Estimates for ideal, clean interfaces

compound & method & remark & work per unit area to separate the interface into two free surfaces [J/m2] \\
\hline
orthorhombic YCuS$_{2}$(100) covered by orthorhombic MoP$_{2}$(010) & estimated r2SCAN+rVV10 & this method failed a lab check: work of separation & 0.53 \\
cubic K$_{2}$Pt(110) covered by cubic ScSe(100) & estimated r2SCAN+rVV10 & this method failed a lab check: work of separation & 0.76 \\
cubic Cs$_{2}$TeBr$_{6}$(111) covered by cubic V$_{3}$Sn(111) & estimated r2SCAN+rVV10 & this method failed a lab check: work of separation & 1.24 \\
cubic RuS$_{2}$(100) covered by cubic TaIr$_{3}$(110) & estimated r2SCAN+rVV10 & this method failed a lab check: work of separation & 2.82 \\
cubic Co$_{2}$MnSi(110) covered by NaCl-type PaAs(100) & estimated r2SCAN+rVV10 & - & 2.95 \\
orthorhombic SiSe$_{2}$(110) covered by cubic FeRh(110) & estimated r2SCAN+rVV10 & this method failed a lab check: work of separation & 0.61 \\
cubic SrPd$_{2}$(111) covered by NaCl-type PaAs(100) & estimated r2SCAN+rVV10 & - & 1.79 \\
P4/mmm MnPt(101) on F-43m InP(100) & estimated r2SCAN+rVV10 & this method failed a lab check: work of separation & 2.16 \\
TiSi$_{2}$(021) [Cmcm] covered by trigonal Ti$_{2}$O(0001) & estimated r2SCAN+rVV10 & - & 4.1 \\
scheelite ZrGeO$_{4}$(001) covered by hexagonal Mn$_{5}$Ge$_{3}$(10$\bar{1}$0) & estimated r2SCAN+rVV10 & this method failed a lab check: work of separation & 1.06 \\
loellingite FeAs$_{2}$(101) covered by cubic InP(100) & estimated r2SCAN+rVV10 & - & 2.02 \\
NaCl-type NaI(100) covered by trirutile-type MgTa$_{2}$O$_{6}$(100) & estimated r2SCAN+rVV10 & - & 0.5 \\